These calculated values have been blurred a little, so none is exact

[approximate HSE06] α-quartz SiO2 (space group P3221), C on O's site next to Hf on Si's site (remark: C_O–Hf_Si(+1) may not be converged; the host may rearrange around C_O–Hf_Si(+1)): binding energy for C_O(+1) + Hf_Si(0) → C_O–Hf_Si(+1) = 0.96 eV
[approximate HSE06] β-Ga2O3, complex of substitutional S on the O site and the N_O substitutional defect at nearest-neighbour separation: energy gain upon N_O(-1) + S_O(0) → N_O–S_O(-1) = -0.09 eV
[approximate HSE06] periclase (MgO), Ti atom occupying a Mg site next to a missing Mg atom: pair binding energy (Ti_Mg(+2) + v_Mg(-1) → Ti_Mg–v_Mg(+1)) = 1.73 eV
[approximate HSE06] Hf0.5Zr0.5O2 in hafnia's polar orthorhombic form, with Hf and Zr in alternate (001) planes, La_Zr-Sr_Hf complex: defect-pair binding energy for La_Zr(-1) + Sr_Hf(0) → La_Zr–Sr_Hf(-1) = 0.05 eV
[approximate HSE06] zinc-blende GaAs (space group F-43m), C_As-Si_As pair: pair binding energy for a Fermi level at mid-gap = -0.32 eV
[approximate HSE06] c-Si, B_Si-H_i complex: binding energy (positive if they attract) (Fermi level at mid-gap) = 0.83 eV
[approximate HSE06] baddeleyite (ZrO2), extra F atom between lattice sites adjacent to Hf on the Zr sublattice (remark: Hf_Zr–F_i can rearrange into a lower defect; F_i can rearrange into a lower defect): fixed-charge binding energy (q = -1) = 0.08 eV
[approximate HSE06] wurtzite GaN (space group P63mc), Sn on Ga's site next to a vacancy of N: binding energy (positive if they attract) (Sn_Ga(+1) + v_N(+1) → Sn_Ga–v_N(+2)) = 0.39 eV
[approximate HSE06] wurtzite AlN, complex of Sc at an Al site and an extra, interstitial N atom: binding energy for all-neutral constituents = 1.01 eV
[approximate HSE06] α-Al2O3, nearest-neighbour pair of the C-on-O substitution and one F atom in place of a host O atom: E_B (neutral) = 4.98 eV
[approximate HSE06] 4H-SiC, Be substituting for Si next to Mg on the Si site: association energy for Be_Si(0) + Mg_Si(0) → Be_Si–Mg_Si(0) = 1.09 eV
[approximate HSE06] HfO2 (space group Pca21), Sc on Hf's site next to Ti on Hf's site (remark: the host may rearrange around Sc_Hf–Ti_Hf(+2); the host may rearrange around Sc_Hf(+1); the host may rearrange around Ti_Hf(+2)): binding energy with the Fermi level at the host's own trapped hole's level = 0.2 eV
[approximate HSE06] A-type La2O3, Si-on-La substitution in the first coordination shell of Si occupying one La site (remark: the host may rearrange around Si_La–Si_La(-2)): binding energy (positive if they attract) (Si_La(-1) + Si_La(-1) → Si_La–Si_La(-2)) = 0.99 eV